Compound & Functional & Remark & Schottky barrier Φ$_{n}$ [eV] \\
\hline
ZrH on β-Ga$_{2}$O$_{3}$(100) & ML-r²SCAN with HSE06 band edges & this method failed a lab check & 0.19 \\
ScPt on Ge(111) & ML-r²SCAN with HSE06 band edges & this method failed a lab check & 0.35 \\
LaH$_{2}$ on O-terminated diamond(110) & ML-r²SCAN with HSE06 band edges & this method failed a lab check & 3.40 \\
Y5Si3 on α-Ga2O3(0001) & ML-r²SCAN with HSE06 band edges & this method failed a lab check & -0.04 \\
ZrRuSi on F-terminated diamond(111) & ML-r²SCAN with HSE06 band edges & this method failed a lab check & 0.63 \\
MgPd on 4H-SiC(000-1) & ML-r²SCAN with HSE06 band edges & this method failed a lab check & 1.67 \\
YNi on InGaP2(001) & ML-r²SCAN with HSE06 band edges & this method failed a lab check & 0.53 \\
YCu$_{2}$ on ZnO(10$\bar{1}$0) & ML-r²SCAN with HSE06 band edges & this method failed a lab check & -0.30 \\
LaRh$_{3}$ on CdSe(10$\bar{1}$0) & ML-r²SCAN with HSE06 band edges & this method failed a lab check & -0.39 \\
Zr$_{3}$Ir on AlGaAs$_{2}$(110) & ML-r²SCAN with HSE06 band edges & this method failed a lab check & 0.69 \\
TaB2 on GaN(10-10) & ML-r²SCAN with HSE06 band edges & this method failed a lab check & 0.62 \\
RuO$_{2}$ on 3C-SiC(110) & ML-r²SCAN with HSE06 band edges & this method failed a lab check & 0.90 \\
ZrRu on c-BN(110) & ML-r²SCAN with HSE06 band edges & this method failed a lab check & 2.91 \\
NiB on β-Ga$_{2}$O$_{3}$(001) & ML-r²SCAN with HSE06 band edges & this method failed a lab check & 0.54 \\
Ni$_{3}$Ge on ZnO(000$\bar{1}$) & ML-r²SCAN with HSE06 band edges & this method failed a lab check & -0.07 \\
α-FeSi2 on 6H-SiC(0001) & ML-r²SCAN with HSE06 band edges & this method failed a lab check & 0.86 \\
SrVO$_{3}$ on c-BN(110) & ML-r²SCAN with HSE06 band edges & this method failed a lab check & 3.57 \\
YTe on Si(100) & ML-r²SCAN with HSE06 band edges & this method failed a lab check & 0.30 \\
TiNi$_{3}$ on c-BN(110) & ML-r²SCAN with HSE06 band edges & this method failed a lab check & 3.13 \\
ScNi on 3C-SiC(110) & ML-r²SCAN with HSE06 band edges & this method failed a lab check & 0.51 \\
TiB on Ga$_{2}$AsSb(001) & ML-r²SCAN with HSE06 band edges & this method failed a lab check & 0.09 \\
TiFe2 on Ge(001) & ML-r²SCAN with HSE06 band edges & this method failed a lab check & 0.43 \\
ScGa$_{2}$ on Ge(111) & ML-r²SCAN with HSE06 band edges & this method failed a lab check & 0.36 \\
Ti3Pd5 on Ga2AsP(001) & ML-r²SCAN with HSE06 band edges & this method failed a lab check & 1.00 \\